Wherever a method is named below, the value is a machine-learned estimate of what it would give, not a calculation or measurement. Some random noise has been added.

System: the platinum interstitial at the interface that Si(110) forms with ZrVSi (remark: an idealized interface); functional: ML-estimated r2SCAN meta-GGA; bulk-to-interface segregation energy: -2.5 eV.
System: one carbon atom in an interstitial position at the boundary between SiGe(100) and a film of YGe (remark: an idealized interface); functional: ML-estimated r2SCAN meta-GGA; dopant segregation energy (positive if the dopant prefers the semiconductor interior to every interface site): about -2.1 eV.
For an interface between Ga<sub>0.9</sub>Al<sub>0.1</sub>O<sub>1.5</sub> and Si(100) containing tin at a site normally held by Si (remark: an idealized interface; a learned potential made the glass), we find the ML-estimated r2SCAN meta-GGA minimum segregation energy (interface minus semiconductor interior, at the most favourable site) to be 0.4 eV.
The table lists the ML-estimated r2SCAN meta-GGA interface segregation energy (lowest-energy interface site minus semiconductor bulk site) for a single hydrogen interstitial at the interface of Be<sub>5</sub>Au on Si(100) (remark: an idealized interface) as about -1.08 eV.
Checked the ML-estimated r2SCAN meta-GGA interfacial segregation energy for beryllium substituting for Si at the interface between CaGe (CrB type) and SiGe(100) (remark: an idealized interface) and got -0.80 eV.
